Estimates, from a fitted model

The room-temperature ML-estimated lattice parameter a for AlCd2Li (Fm-3m) is approximately 6.257 Å.

The room-temperature ML-estimated lattice parameter a for KO9S2Sr (P3121) is approximately 7.48 Å.

The room-temperature ML-estimated lattice parameter a for Ni3Zn2Ga (P-3m1) is approximately 4.204 Å.

The room-temperature ML-estimated lattice parameter a for Hf2MgP4Zn (I-4) is approximately 5.515 Å.

The room-temperature ML-estimated lattice parameter a for GeSb5Zr10 (I4/mcm) is approximately 9.03 Å.

The room-temperature ML-estimated lattice parameter a for ErMoNi (P-62m) is approximately 5.287 Å.